Estimated by a model fitted to DFT

At the surrogate r2SCAN+rVV10 level, V(110) [Im-3m] on a Ca4Sb2O(001) [I4/mmm] substrate (remark: this method failed a lab check: work of separation) shows a work of separation per unit area of 1.49 J m⁻².